compound	space group	theory	m*_DOS,h [m0]
MnNaCsCl6	P-31c	ML-r²SCAN+U	12.7
Rb2PuY2O6	R-3m	ML-r²SCAN	9.0
Ca5Zr3Se2N6	R-3m	ML-r²SCAN	1.03
Si6H8AgBF4N4	P-1	ML-r²SCAN+rVV10	4.5
Fe2UO6	P-31m	ML-r²SCAN+U	4.9
zinc succinate	C2/c	ML-r²SCAN	11.7
Y6CaSi2S14	P3	ML-r²SCAN+rVV10	4.4
Ca2Sb2O5	P21/c	ML-r²SCAN	1.68
TcO3Br	P2_1/c	ML-r²SCAN+rVV10	11.5
NH4Na5Zn4Sn5S17	I-4m2	ML-r²SCAN+rVV10	3.64
InScGeBr6	P-1	ML-r²SCAN+rVV10	2.17
Ba2Sb2O5	P2_1/c	ML-r²SCAN	2.17
C14H15Pb3O4S	P-1	ML-r²SCAN+rVV10	5.3
C10H12N4O5S2Mg	P-1	ML-r²SCAN+rVV10	9.2
ScVPd2Sn2	P-1	ML-r²SCAN	2.80
Sr9Y2Mg2Ge4O6	P63mc	ML-r²SCAN	1.70
CaKPS4	P2_1/m	ML-r²SCAN+rVV10	2.62
C24H22ClNO3	P1	ML-r²SCAN+rVV10	10.1
C9H14Sr4O	P-1	ML-r²SCAN+rVV10	5.0
SnBi2O5	C2/c	ML-r²SCAN	4.2
C10H10ClNO3S	P-1	ML-r²SCAN+rVV10	9.1
BeCu2GeS4	I-42m	ML-r²SCAN	1.55
Rh3ZnMg2F18	P3	ML-r²SCAN	16.0
Cs3Li2UCl9	P-3m1	ML-r²SCAN+U	9.1